1. ZnPdF6 (space group R-3), (01-15) surface, from the bulk band edges: ML-r2SCAN+U ionization energy 10.11 eV
2. ordered W0.875Mo0.125S2 (space group #221): ML-r2SCAN and r2SCAN+rVV10 static dielectric constant 11.3
3. K3NbSe4 (space group Pnma), W on Nb's site, in the growth that favours it most: ML-r2SCAN+rVV10 with HSE06 band edges (remark: further charges may be stable) formation energy with Fermi level in mid gap -0.21 eV
4. amorphous Si28As34Se38: ML-r2SCAN meta-GGA (remark: a learned potential made the glass) static dielectric constant 8.3
5. RaSi6N8 (space group Imm2): ML-r2SCAN meta-GGA mean lattice thermal conductivity with one isotope of each element at 300 K by the Boltzmann equation in r2SCAN 25.1 W/(m K)
6. Rb2AlHF4 (space group P4/mmm), Al vacancy: ML-DD-RSH-CAM (remark: further charges may be stable) transition level above valence band (0/-1) 4.08 eV
7. In2MoO6 (space group #136), T = 300 K: ML-r2SCAN+U isotopically pure lattice thermal conductivity 7.7 W/(m K)
8. Al0.5Ga0.5Sb/Al0.125Ga0.875As0.625Sb0.375 on Zn0.125Cd0.875Se(001): ML-HSE06+SOC (remark: this method failed a lab check) hole barrier from the first layer into the second 0.09 eV
9. SrV2O(PO4)2 (space group #65): ML-r2SCAN+U hole mass 4.1 m_e
10. Sr21Be7CoSO32 (space group #121): ML-r2SCAN meta-GGA mean lattice thermal conductivity with one isotope of each element at 300 K by the Boltzmann equation in r2SCAN 1.94 W/(m K)
11. TaPt2 on Si(001), with segregated P: ML-r2SCAN with HSE06 band edges (remark: this method failed a lab check) electron barrier 0.51 eV
12. Y28Ga14OsO10 (space group #97), (110)-oriented surface: ML-r2SCAN+rVV10 work function 2.97 eV
13. Cs2Li2TeSe (space group P4mm), at 300 K: ML-r2SCAN+rVV10 isotopically pure lattice thermal conductivity 1.38 W/(m K)
14. lanthanum hafnium aluminum oxide glass (La0.83Hf0.1Al0.07O1.55): ML-r2SCAN+rVV10 (remark: a learned potential made the glass) density 6.40 g/cm³
15. AlAsO4 (space group I41md), (100) surface, from the bulk band edges: ML-HSE06 hybrid DFT ionization energy 9.21 eV
16. Fm-3m Pt(111) on Fd-3m YIr2(111): ML-r2SCAN+rVV10 (remark: this method failed a lab check) work of separation 4.71 J/m²
17. Fe2W4O11 (space group #14), (001)-oriented surface, from the bulk band edges: ML-r2SCAN+U ionization energy 5.09 eV
18. RuPdBe2 (space group #51): ML-r2SCAN meta-GGA bulk modulus 208 GPa
19. Zr2GeN (space group #166), (01-18)-oriented surface: an ML model of the study of adsorption in HSE06 (starting from r2SCAN's structures) adsorption energy of H2O by HSE06 -0.76 eV
20. B3Te3P3Se9S2 (space group #1): ML-r2SCAN+rVV10 electron effective mass 0.93 electron masses
21. HfCuSn (space group #186): ML-PBEsol+SOC phonon-limited resistivity at 300 K 32.7 μΩ cm
22. NaB4N4H (space group #31), (010)-oriented surface: ML-r2SCAN meta-GGA ionization energy 2.75 eV
23. RhPtSb4 (space group #14): ML-r2SCAN meta-GGA shear modulus 57 GPa
24. MnFeAsN (space group P4/nmm): ML-r2SCAN+rVV10 bulk modulus 71 GPa